Surrogate-model predictions

Within surrogate r2SCAN+rVV10, Pbam Y4C5(010) on top of R-3m bismuth telluride (0001) (remark: this method failed a lab check: work of separation) is found to have a work of separation of 1.7 J/m². Within surrogate r2SCAN+rVV10, Pm-3m PrMg(110) on top of P6222 tantalum digermanide (10-10) is found to have a work of separation of 2.7 J/m². Within surrogate r2SCAN+rVV10, Fd-3m TiW(100) [bcc (100)] on top of Cmc21 molybdenum diphosphide (010) is found to have a work of separation of 4.5 J/m². Pbca zinc monoarsenide (100) on top of R-3c lanthanum aluminate (10-14) was studied in surrogate r2SCAN+rVV10, where its work of separation equals 0.7 J/m². the Cu3Au(111)/lanthanum oxide (0001) interface was studied in surrogate r2SCAN+rVV10 (remark: this method failed a lab check: a work of adhesion's change between two substrates), where its work of separation equals 0.9 J/m². P63/mmc MgMoN2(10-12) on top of Fd-3m magnesium aluminate (100) was studied in surrogate r2SCAN+rVV10, where its work of separation equals 1.9 J/m². I4/mcm Ta5Ge3(110) on top of R-3m RbTmO2(10-14) was studied in surrogate r2SCAN+rVV10 (remark: this method failed a lab check: work of separation), where its work of separation equals 1.8 J/m². Fm-3m nickel disilicide (110) on top of Fm-3m strontium sulfide (100) was studied in surrogate r2SCAN+rVV10 (remark: this method failed a lab check: work of separation), where its work of separation equals 0.5 J/m². Within surrogate r2SCAN+rVV10, P6422 tantalum disilicide (0001) on top of P63/mmc thulium(0001) is found to have a work of separation of 3.6 J/m². Within surrogate r2SCAN+rVV10, P6/mmm YCo5(10-10) on top of Fm-3m lithium chloride (100) (remark: this method failed a lab check: work of separation) is found to have a work of separation of 0.5 J/m². Within surrogate r2SCAN+rVV10, P4/mmm titanium aluminide (001) on top of C2/c bismuth vanadate (010) (remark: this method failed a lab check: work of separation) is found to have a work of separation of 3.4 J/m². P63/mcm Sc5Ge3(10-10) on top of R-3m sodium lutetium sulfide (10-14) was studied in surrogate r2SCAN+rVV10 (remark: this method failed a lab check: work of separation), where its work of separation equals 1.3 J/m². Within surrogate r2SCAN+rVV10, Pnma diniobium carbide (100) on top of Pna21 magnesium silicon nitride (100) (remark: this method failed a lab check: work of separation) is found to have a work of separation of 3.2 J/m². Within surrogate r2SCAN+rVV10, Fm-3m tantalum carbide (100) on top of C2/m scandium disilicate (010) (remark: this method failed a lab check: work of separation) is found to have a work of separation of 1.5 J/m². R-3 MgPdF6(01-12) on P3121 AlPO4(10-10) was studied in surrogate r2SCAN+rVV10, where its work of separation equals 1 J/m². Pm-3n Nb3Au(100) on top of Fm-3m cadmium oxide (100) was studied in surrogate r2SCAN+rVV10 (remark: this method failed a lab check: work of separation), where its work of separation equals 2.7 J/m². Pm-3m TaIr3(110) on top of Fd-3m TiW(111) [bcc (111)] was studied in surrogate r2SCAN+rVV10, where its work of separation equals 6.7 J/m². Fm-3m NiO(100) on F-43m ScPdSb(110) was studied in surrogate r2SCAN+rVV10, where its work of separation equals 1.1 J/m². Within surrogate r2SCAN+rVV10, Pm-3m TiIr3(110) on top of Fm-3m cobalt disilicide (111) is found to have a work of separation of 4.5 J/m². the lead(001)/iridium monosilicide (011) interface was studied in surrogate r2SCAN+rVV10 (remark: this method has passed no lab check, and failed one on pairs that react), where its work of separation equals 1.5 J/m². I4/mcm pentatungsten trisilicide (101) on top of P63/mmc technetium(10-11) was studied in surrogate r2SCAN+rVV10, where its work of separation equals 5.3 J/m². P21/c molybdenum dioxide (100) on top of Immm RbO(011) was studied in surrogate r2SCAN+rVV10 (remark: this method failed a lab check: work of separation), where its work of separation equals 0.4 J/m². I-4 Cu2ZnSnS4(001) on I41/a BaWO4(001) was studied in surrogate r2SCAN+rVV10, where its work of separation equals 0.8 J/m². Within surrogate r2SCAN+rVV10, I41/amd Sn(101) on Fm-3m VN(100) is found to have a work of separation of 0.9 J/m². Within surrogate r2SCAN+rVV10, Fm-3m Co2MnAl(110) on top of Fd-3m zinc thioaluminate (110) (remark: this method failed a lab check: work of separation) is found to have a work of separation of 1.4 J/m². R-3m bismuth(0001) on top of P-3m1 Rb2PtC2(11-20) was studied in surrogate r2SCAN+rVV10 (remark: this method failed a lab check: work of separation), where its work of separation equals 0.6 J/m². the ruthenium aluminide (110)/Mo-terminated strontium molybdate(IV) (001) interface was studied in surrogate r2SCAN+rVV10 (remark: this method has passed no lab check, and failed one on pairs that react), where its work of separation equals 2.6 J/m². Within surrogate r2SCAN+rVV10, Fm-3m lanthanum dihydride (111) on top of F-43m beryllium sulfide (110) (remark: this method failed a lab check: work of separation) is found to have a work of separation of 1 J/m². P6/mmm YGa2(11-20) on top of Fm-3m holmium monotelluride (100) was studied in surrogate r2SCAN+rVV10, where its work of separation equals 1.4 J/m². Within surrogate r2SCAN+rVV10, Cmcm YGe(111) on top of P63/mmc rhenium(0001) is found to have a work of separation of 3.1 J/m². Within surrogate r2SCAN+rVV10, Fm-3m iridium(111) on top of Pmc21 ScAlN2(010) [wurtzite (10-10)] (remark: this method failed a lab check: work of separation) is found to have a work of separation of 2.6 J/m². I41/amd calcium chromate (101) on top of P4/nmm lanthanum oxyfluoride (100) was studied in surrogate r2SCAN+rVV10, where its work of separation equals 1.1 J/m².